To the reader: each result here is what a machine-learned model estimates the named functional would give, not a calculation or measurement. Some random noise has been added.

For the relaxed interfacial work of separation for an overlayer of Ag(001) on delafossite-type PtCoO2(01-12) with F impurities at 4.6e14 cm⁻² at the buried interface (remark: this method has passed no lab check, and failed one on pairs that react), the estimated r2SCAN+rVV10 value is 1.6 J/m2.
Evaluating the pairing energy (isolated neutral defects minus neutral pair, positive if bound) for the 1NN complex of S at a site normally held by Si with one Mn atom in place of a host Si atom in Si with estimated HSE06 gives 2.2 eV.
In the estimated r2SCAN description of the CuZn(110)/rock salt-type ZrN(001) interface after the addition of Cl at a dose of 4.2e14 cm^-2 (remark: not checked against measurements), the relaxed film-substrate work of separation is about 0.4 J/m2.
The relaxed separation work (lower of the values for leaving the impurity on the film or on the substrate) obtained with estimated r2SCAN for the Sn(100)/α-MoB-type MoB(110) interface after the addition of 2.7e14 O atoms per square centimetre (remark: not checked against measurements) is 1.08 J/m².
Entry for Te on a host lattice site located at the Ge(110)/Hf2Au boundary (remark: an idealized interface): estimated r2SCAN segregation energy (energy change on moving the dopant from inside the semiconductor to its most stable interface site) = -2.70 eV.
Entry for Cr at an interstitial site at the Ge(001) face beneath a layer of GdSi (FeB type) (remark: an idealized interface): estimated r2SCAN segregation energy = about -3.80 eV.
The estimated r2SCAN value of the minimum segregation energy (interface minus semiconductor interior, at the most favourable site) for the Ag interstitial at an interface site in the Zr5Ge3/Ge(111) stack (remark: an idealized interface) is -1.53 eV.
Estimated r2SCAN+rVV10 predicts the interfacial work of separation (both surfaces relaxed, impurity retained by the one that binds it more strongly) for the Ir(111)/Ti-ended Ti5Si3(10-11) (Mn5Si3 structure) interface after the addition of H at 0.68 monolayer coverage (remark: this method has passed no lab check, and failed one on pairs that react) to be about 3.60 J/m².
Estimated defect binding energy (pair and separate parts all uncharged, positive means bound) for interstitial Ni as a nearest neighbour of vanadium occupying one Ge site in Ge (Fd-3m) (estimated HSE06): 1.0 eV.
At the estimated HSE06 level, the association energy (energy released on pairing, with all species neutral) for a single Co atom replacing Si in the first coordination shell of a single As atom replacing Ge in SiGe is 1.87 eV.
Using estimated r2SCAN, we find that the work of separation after relaxation for the CuPd(110)-on-PbF2(111) (fluorite structure) interface carrying N at an areal density of 5.8 nm^-2 (remark: not checked against measurements) is 0.1 J/m2.
The estimated r2SCAN result for the segregation energy (dopant energy at the best interface site minus that inside the semiconductor) of the Pt interstitial at the HfSn/SiGe(110) interface (remark: an idealized interface) is about -2.90 eV.
Going by estimated r2SCAN, the dopant segregation energy (positive if the dopant prefers the semiconductor interior to every interface site) for an extra Mo atom between lattice sites at the buried interface of Mg-covered Si(110) (remark: an idealized interface) should be -1.4 eV.
